Neither calculated nor measured, every value below is a machine-learned model's estimate of what the named method would find. Some random noise has been added.

Checked the estimated HSE06 pair binding energy for H substituting for O and the Zr vacancy side by side in zircon, ZrSiO4 (remark: all defects neutral) and got 2.18 eV.
For one Ta atom in an interstitial position attached to the dopant-decorated vacancy Be3V in Si (Fd-3m), the estimated HSE06 interstitial detachment energy (cost of moving the added interstitial far from the cluster, all species neutral) is 2.7 eV.
Based on estimated HSE06, the defect-pair binding energy (all species neutral, positive for attraction) for the Mn-on-Si substitution directly beside Co at an interstitial site in SiGe, ordered as zinc blende (the real alloy is random) is estimated at about 2.0 eV.
The value we adopt for the estimated r2SCAN dopant segregation energy of an interstitial Mo atom at the interface between V and Si(110) (remark: an idealized interface) is -2.8 eV.
Question: For CuAu(101)/LaAlO3(10-10) (rhombohedral perovskite structure) with C at a dose of 2.9e14 cm^-2 between film and substrate (remark: this method failed a lab check: a work of adhesion's change between two substrates), what is the relaxed work of separation (impurity left on the energetically preferred surface) in estimated r2SCAN+rVV10? Answer: 1.00 J/m2.
With exchange and correlation described by estimated r2SCAN, the interfacial work of separation for a layer of K(110) on a substrate of B-ended Ta2B(001) (CuAl2 structure) with O impurities at 8.2e14 cm⁻² sandwiched between them (remark: not checked against measurements) is 1.1 J/m2.
For the Sc_i defect at the interface between Ta and Ge(110) (remark: an idealized interface), estimated r2SCAN gives the best-site segregation energy (interface minus semiconductor interior) as -3.3 eV.
